# Output of a DFT surrogate for materials that may not exist

Within ML-DFT-r2SCAN, a VIr$_3$/InAs (001) Schottky contact is found to have an interface energy of 1.29 J/m².

monoclinic NiNb$_4$C$_2$S$_4$ (P2/m) was studied in ML-DFT-r2SCAN, where its bulk modulus equals 136 GPa.

tetragonal NiRh$_3$Pt$_{12}$ (P4/mmm) was studied in ML-DFT-HSE06, where its estimated E$_g$ equals 0.00 eV.

orthorhombic Y$_2$PtAgPd$_4$ (Amm2) was studied in ML-DFT-r2SCAN, where its modulus of rigidity equals 45.1 GPa.

Within ML-r²SCAN+rVV10, monoclinic SbSi$_3$Te$_6$ (P2$_1$/m) (remark: without LO-TO splitting) is found to have a highest Γ-point phonon frequency of 353 cm-1.

amorphous Te$_{22}$Se$_{78}$ was studied in ML-r²SCAN with HSE06's shift (remark: a learned potential made the glass; this method failed a lab check), where its estimated E$_{Tauc}$ equals 1.04 eV.

Within ML-DFT-r2SCAN, the (110) surface of TiV2Al2 (I4/mmm) is found to have a work function Φ of 4.47 eV.

Zr in hcp Co at 650 K was studied in ML-DFT-r2SCAN, where its ΔG$_{seg}$ at grain boundaries equals -0.89 eV.